Provenance: each value below was estimated by a machine-learned model emulating the named method, and none was calculated or measured. Some random noise has been added.

The short answer is that the estimated r2SCAN relaxed separation energy per unit area for the Cr(110)/Fe2P-type Pd2Si(11-21) boundary decorated with S at a dose of 1.1e15 cm^-2 (remark: not checked against measurements) is 0.7 J/m2.
The estimated r2SCAN number for the relaxed work of separation (cost per unit area of detaching the film, with the impurity on the more favourable face) of Cd(0001) on B-ended CuAl2-type Ta2B(001) with H at a coverage of 0.62 ML between them (remark: not checked against measurements) is 0.7 J/m².
[estimated r2SCAN+rVV10] The relaxed film-substrate work of separation for a film of Pd(111) on ZrO2(001) (tetragonal zirconia structure) with Cl at a coverage of 1/3 ML at the interface (remark: this method failed a lab check: a work of adhesion's change between two substrates) is about 0.4 J/m².
Here the work of adhesion (energy per area to part the interface into relaxed surfaces, leaving the impurity where the energy is lower) for the W(110)/Si-ended 312 MAX-type Ti3SiC2(0001) interface with N at 2.5 atoms per nm² (remark: not checked against measurements) is given by estimated r2SCAN as 3.7 J/m².
Within estimated r2SCAN, the relaxed work of adhesion for the interface between Ag(111) and TaN(001) (rock salt structure) containing a sheet density of 1.0e15 O atoms per cm² (remark: not checked against measurements) comes to 0.8 J/m².
Based on estimated r2SCAN+rVV10, the relaxed work of adhesion for Sb(0001) in contact with C-ended W2C(110) (ζ-Fe2N structure) across an interface containing S at 1.12 monolayer coverage (remark: this method has passed no lab check, and failed one on pairs that react) is estimated at about 0.46 J/m2.
What does estimated r2SCAN give for the relaxed adhesion energy (work per area to split the interface, minimized over which surface keeps the impurity) of the Sn(100)/α-cristobalite-type SiO2(111) interface with a sheet density of 1.3e15 O atoms per cm² (remark: not checked against measurements)? 0.17 J/m².
Estimated r2SCAN+rVV10 puts the work of separation (relaxed, with the impurity staying on whichever surface gives the lower energy) for the interface between Nb(110) and zircon-type HfSiO4(101) containing F impurities at 1.4e15 cm⁻² (remark: this method failed a lab check: a work of adhesion's change between two substrates) at about 0.5 J/m2.
The estimated r2SCAN+rVV10 relaxed work of adhesion for Pb(001) on FeSi-type RhSi(110) with 1.12 ML of N trapped beneath the film (remark: this method has passed no lab check, and failed one on pairs that react) is 1.1 J/m².
The predicted work of adhesion (energy per area to part the interface into relaxed surfaces, leaving the impurity where the energy is lower) for a layer of Cr(110) on a substrate of sinoite-type Si2N2O(110) with 12.5 O atoms per square nanometre sandwiched between them (remark: not checked against measurements), using estimated r2SCAN, is 1.1 J/m2.
As for Al(001) in contact with HfSi2(111) (C49 structure) across an interface containing 0.30 ML of C (remark: not checked against measurements), the relaxed work of adhesion with estimated r2SCAN comes out at 1.39 J/m2.
The estimated r2SCAN+rVV10 functional places the relaxed adhesion energy (work per area to split the interface, minimized over which surface keeps the impurity) for RuAl(110) on W2C(101) (ζ-Fe2N structure) with O impurities at 9.4e14 cm⁻² trapped beneath the film (remark: this method has passed no lab check, and failed one on pairs that react) at about 2.1 J/m².
When Sn(100) in contact with ReB2(11-20) (rhenium diboride structure) across an interface containing 8.0e14 N atoms per square centimetre (remark: not checked against measurements) is treated with estimated r2SCAN, the relaxed work of separation (cost per unit area of detaching the film, with the impurity on the more favourable face) is 0.87 J/m².
